Estimates for ideal, clean interfaces

- hexagonal Lu(0001) deposited on trigonal CaI₂(0001): ML-estimated r2SCAN+rVV10 (remark: this method failed a lab check: work of separation) work of separation per unit area 0.3 J/m2
- Pm-3m Ni3Ge(111) on Pmmn Cu3Al(100): ML-estimated r2SCAN+rVV10 work of separation per unit area 3.93 J/m2
- tetragonal Nb₅Te₄(110) deposited on cubic Mo(110): ML-estimated r2SCAN+rVV10 work of separation per unit area 2.21 J/m2
- Fm-3m NaCl(100) on Fm-3m KCl(100): ML-estimated r2SCAN+rVV10 work of separation per unit area 0.2 J/m2
- rhombohedral Y₂C(101̄4) deposited on tetragonal La₂O₂Te(102): ML-estimated r2SCAN+rVV10 (remark: this method failed a lab check: work of separation) work of separation per unit area 1.06 J/m2
- orthorhombic Cu₃Al(100) deposited on cubic Na₂O(111): ML-estimated r2SCAN+rVV10 (remark: this method failed a lab check: work of separation) work of separation per unit area 0.53 J/m2
- tetragonal BaMoO₄(001) deposited on tetragonal ZrO₂(001): ML-estimated r2SCAN+rVV10 work of separation per unit area 1.25 J/m2
- cubic Cs(100) deposited on rhombohedral Ba₂BiSbO₆(011̄2): ML-estimated r2SCAN+rVV10 (remark: this method failed a lab check: work of separation) work of separation per unit area 0.87 J/m2
- I41md TaAs(001) on Pm-3m TmIn3(100): ML-estimated r2SCAN+rVV10 work of separation per unit area 3.02 J/m2
- tetragonal MoSi₂(001) deposited on cubic TmIn₃(100): ML-estimated r2SCAN+rVV10 work of separation per unit area 2.57 J/m2
- orthorhombic Ni₂Si(001) deposited on cubic Mo(110): ML-estimated r2SCAN+rVV10 work of separation per unit area 4.89 J/m2
- cubic V₃Sb(100) deposited on W(100) (Im3̄m): ML-estimated r2SCAN+rVV10 work of separation per unit area 5.46 J/m2